Estimated by a model fitted to DFT

InGaZnO4 in P2/m, Si on In's site next to interstitial Mn, an ordered alloy by ML-predicted HSE → pair binding energy for (Si_In-Mnᵢ)• from Si_In• + Mnᵢ× (positive if bound) 0.53 eV
4H-SiC in P63mc, Be on Si's site next to interstitial N by ML-HSE → pair binding energy for neutral defects (positive if bound) 3.46 eV
baddeleyite-type HfO₂, (Zr_Hf–Hfᵢ) defect complex by estimated HSE → pair binding energy for (Zr_Hf-Hfᵢ)′ from Zr_Hf× + Hfᵢ′ (positive if bound) 0.54 eV
cubic Sc2O3 in Ia-3, Mo on Sc's site next to Sr on Sc's site by ML-estimated HSE → pair binding energy for E_F at midgap (positive if bound) 0.41 eV